About these data: all values are estimated by a machine-learned model of the named method and are neither calculated nor measured. Some random noise has been added.

At the ML-predicted HSE06 level, the pair binding strength (energy by which the neutral pair lies below its separate neutral constituents) for the centre in monolayer MoSe2 resulting from the capture of an added nickel atom on top of the layer by a vacancy left by a missing Mo atom is about 4.36 eV.
Property: segregation energy (final minus initial energy as the dopant leaves the semiconductor interior for the best interface site); system: the gallium-on-Si substitution at the Si (110) face beneath a layer of YIn3 (relaxed from COD 1539399) (remark: an idealized interface); ML-predicted r2SCAN value: -1.1 eV.
For TeO2 (101) (paratellurite type) coated with Pt (001), with fluorine at 0.35 monolayer coverage at the boundary (remark: this method failed a lab check: a work of adhesion's change between two substrates), the work of separation expected from ML-predicted r²SCAN+rVV10 is 0.6 J/m^2.
The short answer is that the ML-predicted HSE06 binding energy of the complex (neutral defects, positive = bound) for Sc at an interstitial site adjacent to W incorporated on the Zr sublattice in ordered Hf<sub>0.5</sub>Zr<sub>0.5</sub>O<sub>2</sub> (Pc, No. 7, an ordered alloy) is about 3.3 eV.
Note on CuAu (101) deposited over chlorine at a dose of 9.5e14 cm^-2 on Ti-ended TiB2 (0001) (aluminium diboride type) (remark: not checked against measurements): impurity-modified work of separation with ML-predicted r2SCAN is 0.1 J/m^2.
Evaluating the segregation energy (best interface site versus semiconductor bulk, negative values favour pile-up) for the MnSi/SiGe (100) heterointerface hosting the Sb_Si substitutional defect (remark: an idealized interface) with ML-predicted r2SCAN gives -0.9 eV.
With exchange and correlation described by ML-predicted r2SCAN, the best-site segregation energy (interface minus semiconductor interior) for gallium occupying one Si site at the junction of Hf5Ge3 and Si (100) (remark: an idealized interface) is -1.6 eV.
Property: dopant segregation energy; system: an interstitial silver atom at the ScGe (CrB type)/Si (110) interface (remark: an idealized interface); ML-predicted r2SCAN value: about -2.18 eV.
For a system consisting of the Ag (001)/Pd2Si (11-21) (Fe2P type) interface with 3.8 atoms/nm² of titanium (remark: this method has passed no lab check, and failed one on pairs that react), the ML-predicted r²SCAN+rVV10 film-substrate work of separation (including relaxation, with the impurity remaining on the surface where it is more stable) is 3.0 J/m^2.
